Formula; Method; Remark; n-type Schottky barrier [eV]
PdSn4 on SiGe(110); ML-r²SCAN with HSE06 band edges; this method failed a lab check; 0.84
NiSi2 on N-terminated diamond(110); ML-r²SCAN with HSE06 band edges; this method failed a lab check; 2.41
film of Ti5Si3 on diamond(110); ML-r²SCAN with HSE06 band edges; this method failed a lab check; 4.37
Sc3RuC4 on 6H-SiC(000-1); ML-r²SCAN with HSE06 band edges; this method failed a lab check; 0.83
film of ScZn on β-Ga2O3(001); ML-r²SCAN with HSE06 band edges; this method failed a lab check; -0.12
YC2 on InP(001); ML-r²SCAN with HSE06 band edges; this method failed a lab check; 0.11
film of TaSn2 on 6H-SiC(000-1); ML-r²SCAN with HSE06 band edges; this method failed a lab check; 1.66
film of MgIn on AlGaSb2(001); ML-r²SCAN with HSE06 band edges; this method failed a lab check; 0.35
film of Ti2Ga3 on Ge(110); ML-r²SCAN with HSE06 band edges; this method failed a lab check; 0.48
film of ScPd on 6H-SiC(0001); ML-r²SCAN with HSE06 band edges; this method failed a lab check; 1.12
film of NiSi on c-BN(110); ML-r²SCAN with HSE06 band edges; this method failed a lab check; 2.81
film of ZrIr2 on 4H-SiC(0001); ML-r²SCAN with HSE06 band edges; this method failed a lab check; 1.49